Approximate values: calculated results with some random noise added.

The table lists the approximate HSE06 metastable (-1/-2) charge transition level below the CBM for Ca on Ga's site next to Li on Ga's site in wurtzite GaN (P63mc) as 2.06 eV.
Property: activation barrier for 3D migration (upper bound); system: Fe migration by the interstitial mechanism in InGaZnO4 (P2/m, ordered crystalline, charge +2, unpaired electrons: 4); approximate r2SCAN value: about 3.24 eV.
The approximate r2SCAN+rVV10 with HSE06 band edges result for the Schottky barrier Φ_p of cubic Fe3Si (111) deposited on cubic BaSe (100) (remark: this method failed a lab check: a barrier's change between two metals on one substrate) is about 2.50 eV.
For reference, the approximate HSE06 transfer energy from bulk Si to bulk Ge for In substituting for Ge or Si at the Ge/Si(001) heterointerface (1.69×10¹⁴ per cm²) is about -0.67 eV.
The E_c(BiTeCl) - E_c(SnS2) that approximate r2SCAN+rVV10 with HSE06 band edges assigns to monolayer BiTeCl stacked on monolayer SnS2 is about -0.2 eV.
In the approximate HSE06 description of the calcium-magnesium pair (Ca_Zr–Mg_Zr) in baddeleyite (ZrO2), the association energy for Fermi energy at the conduction band edge (positive if bound) is about -0.52 eV.
Evaluating the energy with respect to the principal interfacial site when replacing Ga in the eighth atomic plane of GaAs for Fe in place of Ga or In at the interface of In0.5Ga0.5P on GaAs(001) (1.56×10¹⁴ per cm²) with approximate r2SCAN gives about 0.1 eV.
Turning to a (20-21) grain boundary in Ru with S in hole 1 and O in hole 2, the approximate r2SCAN E_seg per defect amounts to -1.79 eV.
Turning to the boron dopant occupying void site 1, next to 2 Co, in the amorphous Co0.50Si0.50 layer of a contact to silicon (sample 4), the approximate HSE06 + SOC segregation energy E_seg from the bulk amounts to 0.4 eV.
Note that the approximate r2SCAN highest saddle-point energy for solute jumps for Cr migration by the vacancy mechanism in Ir (Fm-3m, fcc, on Ir's site, paired with a vacancy of Ir) is about 1.03 eV.
The approximate HSE06 number for the highest saddle-point energy for solute jumps of diffusion of phosphorus-site selenium via phosphorus vacancies in InP (q=0) is about 2.00 eV.
If approximate r2SCAN+rVV10 is used for Pm-3m ZrIr3(111) on Fm-3m Ir(111), the resulting W_sep is about 6.35 J/m^2.
For the calcium-hydrogen pair (Ca_Zr–H_i) in monoclinic ZrO2 (remark: the host may rearrange around Ca_Zr(0)), the association energy for neutral pair from neutral constituents (positive if bound) at the approximate HSE06 level of theory is 3.94 eV.
Approximate r2SCAN migration energy in the (0 0 1) plane for interstitial chlorine (Cl_i) diffusion in hexagonal WSe2 (P63/mmc, bulk 2H, q=-1) (remark: r2SCAN's barrier changed by -0.29 eV from the smaller supercell to the larger, so it may not be converged in the cell's size): about 1.54 eV.
